# Values estimated by a neural network for known or invented materials

When AgPb2Br5 [C2/c] is calculated with ML-r²SCAN+SOC, the r2SCAN-calculated gap including spin-orbit effects is 1.80 eV.